Estimated by a model fitted to DFT

When an interstitial oxygen atom paired with aluminum on the germanium site in zinc-blende SiGe (chemically ordered alloy) is calculated with ML-HSE06 hybrid DFT, the binding energy (positive if they attract) (Fermi level at mid-gap) is 0.54 eV. When Cd on Hf's site next to Ti on Hf's site in HfZrO4 (Pc) (an ordered alloy) is calculated with ML-HSE06 hybrid DFT, the binding energy (positive if they attract) (Cd_Hf(+1) + Ti_Hf(+1) → Cd_Hf–Ti_Hf(+2)) is 0.29 eV. We ran ML-predicted HSE06 hybrid DFT on Y on In's site next to interstitial Co in bixbyite In2O3 (Ia-3) and found that its binding energy (positive if they attract) (Y_In(0) + Co_i(+3) → Y_In–Co_i(+3)) is 0.11 eV. When an interstitial copper atom paired with calcium on the tungsten site in 2H-WSe2 (P6_3/mmc) is calculated with surrogate HSE06 hybrid DFT, the binding energy (positive if they attract) (between neutral defects) is 1.75 eV. When an interstitial vanadium atom paired with carbon on the nitrogen site in wurtzite GaN is calculated with ML-estimated HSE06 hybrid DFT, the binding energy (positive if they attract) (C_N(-1) + vanadium_i(+1) → C_N–vanadium_i(0)) is 1.07 eV. When La on Ga's site next to Te on As's site in zinc-blende GaAs (F-43m) is calculated with ML-predicted HSE06 hybrid DFT, the binding energy (positive if they attract) (La_Ga(0) + Te_As(+1) → La_Ga–Te_As(+1)) is 0.05 eV. We ran ML-predicted HSE06 hybrid DFT on Be on C's site next to Sr on C's site in 4H-SiC (P63mc) and found that its binding energy (positive if they attract) (Be_C(0) + Sr_C(+2) → Be_C–Sr_C(+2)) is 2.92 eV. We ran surrogate HSE06 hybrid DFT on the oxygen self-interstitial paired with rhenium on the hafnium site in m-HfO2 and found that its binding energy (positive if they attract) (Re_Hf(+1) + O_i(-2) → Re_Hf–O_i(-1)) is 0.61 eV. When an interstitial lithium atom paired with gallium on the oxygen site in wurtzite ZnO (P6_3mc) is calculated with ML-HSE06 hybrid DFT, the binding energy (positive if they attract) (Ga_O(-1) + Li_i(+1) → Ga_O–Li_i(0)) is 0.87 eV. When tin on the silicon site paired with gallium on the silicon site in alpha-quartz SiO2 (P3_221) is calculated with ML-HSE06 hybrid DFT, the binding energy (positive if they attract) (Ga_Si(+1) + Sn_Si(0) → Ga_Si–Sn_Si(+1)) is 0.17 eV. We ran ML-HSE06 hybrid DFT on C on B's site next to Mg on B's site in h-BN (P63/mmc) and found that its binding energy (positive if they attract) (C_B(+1) + Mg_B(0) → C_B–Mg_B(+1)) is 1.13 eV. We ran ML-estimated HSE06 hybrid DFT on La on Zr's site next to interstitial Na in monoclinic ZrO2 (P21/c) and found that its binding energy (positive if they attract) (La_Zr(0) + Na_i(+1) → La_Zr–Na_i(+1)) is 0.22 eV.